# Neural-network predictions for materials that may not exist (not calculations)

formula; space group; case; functional; remark; result
Bi4Ba6Te9Se3; Cc; V_Bi^0, Bi-rich; ML-r2SCAN+rVV10; -; formation enthalpy 2.1 eV
tin monosulfide (SnS); Pnma; temperature: 300; ML-r2SCAN+rVV10; -; lattice contribution to the thermal conductivity at 300 K (directional average, single isotope per element, r2SCAN + BTE) 2.5 W m-1 K-1
Ga0.9375In0.0625P/In0.1875Al0.8125As0.1875P0.8125 heterostructure on a (001) Al0.3125Ga0.6875P substrate; -; -; ML-HSE06+SOC; this method failed a lab check; valence band discontinuity ΔE_v (positive if higher in the first layer) 0.2 eV
Al0.5In0.5P/Al0.625Ga0.375As0.4375Sb0.5625 heterostructure on a (110) AlP0.75Sb0.25 substrate; -; -; ML-HSE06+SOC; this method failed a lab check; valence band discontinuity ΔE_v (positive if higher in the first layer) -1.2 eV